Estimates for ideal, clean interfaces

1. V2B3(010) on an InGaO3(11-20) substrate: ML-r²SCAN+rVV10 (remark: this method failed a lab check: work of separation) ideal work of separation 3.04 J m-2